Surrogate-model predictions for materials that may not exist (not first-principles results).

ML-r2SCAN run on a-B6Fe49Ni24Zr21 (remark: a learned potential made the glass; the modulus is about 15% above a fully relaxed glass's) finished: E = 117 GPa
ML-r²SCAN+rVV10 run on Po2Te3Pt3S (100) in P213, No. 198 finished: electron work function = 4.66 eV
ML-r2SCAN run on crystalline CuNi on amorphous HfO2 with 7 O/nm² between them (remark: a learned potential made the glass; this method failed a lab check) finished: Φ_m,eff = 5.99 eV
ML-r2SCAN run on BaLa3Sn8As2Au6 in P-3m1, No. 164 finished: shear modulus = 24.8 GPa
ML-r²SCAN+rVV10 run on melt-quenched amorphous P0.63Si0.37OxNy (N/(N+O) = 0.41) (remark: a learned potential made the glass) finished: E = 111 GPa
ML-r2SCAN run on CaTc2O8 (311) in P4/m, No. 83 finished: surface energy = 0.22 J m⁻²
ML-PBEsol run on Ta12GaCoHg2Rh2 in P4/mmm, No. 123 finished: shear modulus = 68 GPa
ML-r2SCAN run on Ba9Be2Hg3Se12 in I4/mmm, No. 139 finished: electronic dielectric permittivity ε_el (r2SCAN meta-GGA) = 6.03
ML-r2SCAN run on film of Ti2Pd3 on aluminum nitride (0001) finished: interface energy = 1.93 J m⁻²
ML-r²SCAN+rVV10 run on amorphous Ge24Sb13Te63 (remark: a learned potential made the glass) finished: material density = 5.60 g/cm3
ML-r2SCAN run on film of palladium monosilicide on 3C-SiC(110) finished: interface energy = 2.02 J m⁻²
ML-r2SCAN run on Ba3(VO)2(AsO4)4 in P-1, No. 2 finished: average electron effective mass = 15.7 m₀